Estimated by a model fitted to DFT

P-6m2 WC(11-20) on I41/amd YPO4(110) was studied in ML-predicted r2SCAN+rVV10 (remark: this method failed a lab check: work of separation), where its work of separation equals 1.93 J/m².

a cubic PtAl(100)/cubic YB12(100) junction was studied in ML-predicted r2SCAN+rVV10, where its work of separation equals 2.46 J/m².

Within ML-predicted r2SCAN+rVV10, a cubic Pd(111)/monoclinic Y2S3(10-1) junction (remark: this method failed a lab check: work of separation) is found to have a work of separation of 1.27 J/m².

a triclinic HfZrO4(001) [baddeleyite (001)]/rhombohedral RbLuO2(10-14) junction was studied in ML-predicted r2SCAN+rVV10, where its work of separation equals 0.98 J/m².

R-3m Y2C(10-14) on P42/mnm V8N(100) was studied in ML-predicted r2SCAN+rVV10, where its work of separation equals 2.94 J/m².

Within ML-predicted r2SCAN+rVV10, a tetragonal ZrS(001)/tetragonal CuAl2(211) junction is found to have a work of separation of 0.99 J/m².

Within ML-predicted r2SCAN+rVV10, P6/mmm MgB2(10-11) on Fd-3m LaRh2(111) is found to have a work of separation of 2.57 J/m².

Fm-3m Co2MnSn(111) on F-43m InP(111)A was studied in ML-predicted r2SCAN+rVV10 (remark: this method failed a lab check: work of separation), where its work of separation equals 2.87 J/m².

Within ML-predicted r2SCAN+rVV10, a cubic Cu(100)/cubic LaNi2(100) junction is found to have a work of separation of 3.29 J/m².

Within ML-predicted r2SCAN+rVV10, the Re(0001)–NbO(110) interface (remark: this method has passed no lab check, and failed one on pairs that react) is found to have a work of separation of 3.58 J/m².

Within ML-predicted r2SCAN+rVV10, a hexagonal TaB2(10-12)/tetragonal RuO2(100) junction is found to have a work of separation of 3.79 J/m².

a hexagonal NbN(10-11)/trigonal Sb2Te(0001) junction was studied in ML-predicted r2SCAN+rVV10, where its work of separation equals 1.78 J/m².

a cubic HfRu(110)/tetragonal HfO2(100) junction was studied in ML-predicted r2SCAN+rVV10 (remark: this method failed a lab check: work of separation), where its work of separation equals 2.11 J/m².

I41/amd TiO2(112) on I-4 ZnAl2Se4(100) was studied in ML-predicted r2SCAN+rVV10, where its work of separation equals 0.74 J/m².

Within ML-predicted r2SCAN+rVV10, a hexagonal Er(10-11)/cubic HfRu(110) junction is found to have a work of separation of 3.33 J/m².

Within ML-predicted r2SCAN+rVV10, Fm-3m VH2(111) on P63/mmc BN(0001) (remark: this method failed a lab check: work of separation) is found to have a work of separation of 0.36 J/m².

a hexagonal Ti(10-11)/cubic Pd3Sn(111) junction was studied in ML-predicted r2SCAN+rVV10, where its work of separation equals 3.97 J/m².

F-43m BeS(110) on Imma Zn2SnO4(010) [spinel (110)] was studied in ML-predicted r2SCAN+rVV10, where its work of separation equals 1.67 J/m².

Within ML-predicted r2SCAN+rVV10, the Ce(001)–MgGa2O4(001) interface (remark: this method failed a lab check: a work of adhesion's change between two substrates) is found to have a work of separation of 1.56 J/m².

Cmcm ScGe(111) on Pm-3m TmTl(111) was studied in ML-predicted r2SCAN+rVV10, where its work of separation equals 1.86 J/m².

Within ML-predicted r2SCAN+rVV10, Fm-3m Co2FeAl(111) on Pm-3m Ba3SnO(111) is found to have a work of separation of 2.54 J/m².

the Y(0001)–layered boron nitride-type BN(0001) interface was studied in ML-predicted r2SCAN+rVV10 (remark: this method failed its lab check), where its work of separation equals 0.37 J/m².

Within ML-predicted r2SCAN+rVV10, P6/mmm SrPd5(0001) on Pm-3m HoRh(111) is found to have a work of separation of 3.67 J/m².

a tetragonal Pd4S(110)/orthorhombic Ta3S2(010) junction was studied in ML-predicted r2SCAN+rVV10, where its work of separation equals 1.68 J/m².